* Si₀.₄₇Y₀.₄₃Al₀.₁OxNy glass (N/(N+O) = 0.41): ML-r²SCAN+rVV10 (remark: a learned potential made the glass) mass density 4.01 g/cm3
* IrMo2O7 (P-6m2): ML-r²SCAN+rVV10 formation enthalpy -1.65 eV/atom
* LaSnRhGa₂ (P4/nmm), (112) facet: an ML model of the study of adsorption in HSE06+D4 (starting from r²SCAN's structures) F adsorption energy (HSE06+D4) -1.64 eV
* ScGaAs₂ (Pmc2₁), (010) facet, from the bulk band edges: ML-DFT-HSE06 VBM depth below vacuum 5.11 eV
* BaPt₃Ga₂ (P6/mmm): ML-DFT-r2SCAN intrinsic resistivity at 300 K 15.0 micro-ohm cm
* Bi₂ZnO₄ (I4₁/amd): ML-DFT-HSE06 high-frequency dielectric constant 4.88
* InAs/In₀.₆₂₅Ga₀.₃₇₅As₀.₈₇₅P₀.₁₂₅ heterojunction, coherently strained to (001)-oriented InP: ML-HSE06+SOC (remark: this method failed a lab check) valence band discontinuity ΔE_v (positive if higher in InAs) 0.17 eV
* Fm3̄m ScSb(100)/Pnma GeSe(100): ML-r²SCAN+rVV10 (remark: this method failed a lab check) ideal work of separation 0.51 J/m2